Machine-learning estimates, not calculations

According to surrogate HSE06, Au$_{\mathrm{C}}$-Sc$_{\mathrm{C}}$ in 4H-SiC (remark: shallow levels aren't counted) has a (3-/2-) level relative to the valence band maximum of 3.07 eV.
At the ML-predicted HSE06 level, Be$_{\mathrm{i}}$-Cu$_{\mathrm{i}}$ in GaN shows a binding energy (positive if bound) for (Be$_{\mathrm{i}}$-Cu$_{\mathrm{i}}$)[1+] from Be$_{\mathrm{i}}$[2+] + Cu$_{\mathrm{i}}$[1-] of 1.92 eV.
According to ML-HSE06, Mn$_{\mathrm{Al}}$-V$_{\mathrm{Al}}$ in AlAs has a binding energy (positive if bound) for (Mn$_{\mathrm{Al}}$-V$_{\mathrm{Al}}$)[3-] from Mn$_{\mathrm{Al}}$[1-] + V$_{\mathrm{Al}}$[2-] of -0.15 eV.
According to ML-predicted HSE06, interstitial Co next to interstitial vanadium (V, which isn't a vacancy) in diamond cubic Si [Fd-3m] (remark: shallow levels aren't counted) has a (0/1+) level relative to the valence band maximum of 0.75 eV.
According to ML-estimated r²SCAN, carbon diffusing interstitially in θ-Al$_2$O$_3$ (+4 charge state) has a migration barrier of 1.72 eV.
At the estimated HSE06 level, Ga on Ge's site next to Ga on Ge's site in rutile GeO2 [P42/mnm] (remark: shallow levels aren't counted) shows a (2-/1-) level relative to the valence band maximum of 0.9 eV.
At the ML-estimated r²SCAN level, nitrogen diffusing interstitially in fluorite-type CaF$_2$ (-3 charge state) shows a migration barrier of 1.42 eV.
At the surrogate HSE06 level, Fe on In's site next to Zn on In's site in zinc-blende InP [F-43m] shows a binding energy (positive if bound) for neutral pair from neutral constituents of 0.22 eV.